Throughout this document, values are a machine-learned model's estimates of what the named functional would produce, not calculations or measurements. Some random noise has been added.

The table lists the ML-estimated DFT-HSE06 pairing energy (energy released on pairing) for neutral pair from neutral constituents for the (Zr_Ga–Au_i) defect complex in monoclinic gallium(III) oxide as 2.06 eV.
This section concerns Pt on N's site next to Se on O's site in Si2N2O (Cmc21), whose association energy (positive if bound) for neutral defects in ML-estimated DFT-HSE06 is 0.17 eV.
According to ML-estimated DFT-HSE06, the pairing energy for neutral defects (positive if bound) for interstitial Cr next to interstitial Zr in zinc-blende ZnS (F-43m) equals 2.11 eV.
The binding energy (positive if they attract) (between neutral defects) that ML-estimated DFT-HSE06 assigns to a vacancy of W next to interstitial W in 2H-WS2 (P63/mmc) is 6.9 eV.
The ML-estimated DFT-HSE06 data give the E_bind (positive = bound) for neutral pair from neutral constituents for H on N's site next to S on N's site in h-BN (P63/mmc) as 6.1 eV.
System: interstitial H next to interstitial Na in wurtzite BeO (P63mc); functional: ML-estimated DFT-HSE06; binding energy for neutral defects (positive = bound): 1.4 eV.
System: the Ruᵢ-Fᵢ complex in hexagonal La₂O₃ (P3̄m1, no. 164); functional: ML-estimated DFT-HSE06; association energy (positive if bound) for neutral defects: 3.9 eV.
The ML-estimated DFT-HSE06 data give the complex binding energy (neutral defects, energy cost of separating the pair) for the complex formed by a boron substitutional on zinc and a boron interstitial in cubic ZnSe as about 2.56 eV.
For H on P's site next to interstitial Ni in zinc-blende GaP (F-43m), we find the ML-estimated DFT-HSE06 complex binding energy (energy released on pairing) for neutral pair from neutral constituents to be about 2.55 eV.
Turning to the V_W–Ni_W center in 2H-tungsten(IV) sulfide (P63/mmc, No. 194), the ML-estimated DFT-HSE06 association energy for neutral pair from neutral constituents (energy cost of separating the pair) amounts to about 0.5 eV.
The entry for a carbon substitutional on tungsten complexed with a nickel interstitial defect in 2H-tungsten(IV) selenide (P6<sub>3</sub>/mmc, #194) records the ML-estimated DFT-HSE06 pair binding energy for neutral pair from neutral constituents (energy cost of separating the pair) as 3.3 eV.
[ML-estimated DFT-HSE06] The pairing energy (isolated neutral defects minus neutral pair, positive if bound) for the C_Se substitutional defect as a nearest neighbour of a single nitrogen adatom in ML MoSe₂ is 3.1 eV.
We consider the F-Ba pair (F_O–Ba_Hf) in ferroelectric orthorhombic HfO2, for which the ML-estimated DFT-HSE06 E_bind for neutral pair from neutral constituents (energy released on pairing) is about 5.3 eV.
As for an As–N defect pair (As_O–N_O) in cuprite (Cu2O), the binding energy (positive if they attract) (between neutral defects) with ML-estimated DFT-HSE06 comes out at -0.2 eV.
Q: What is the ML-estimated DFT-HSE06 pair binding energy (positive = bound) for neutral defects for a vacancy of Ga next to interstitial N in InGaZnO4 (P2/m, an ordered alloy)? A: 4.1 eV.
For the (V_{In}–N_{P}) defect complex in zinc blende InP (F-43m), the E_b (positive means attraction) for neutral defects at the ML-estimated DFT-HSE06 level of theory is 0.1 eV.
